Task: estimate the ML-HSE06+D3 result for protactinium cobalt telluride (PaCoTe2) [P2_1/c, no. 14].
Answer: FM stabilisation energy against the most favourable competing order -3 meV per magnetic atom

Q: What does ML-hybrid DFT (HSE06) give for Ba2CrMoO6 [P21/c]?
A: The FM stabilisation energy against the most favourable competing order is -22 meV per magnetic atom.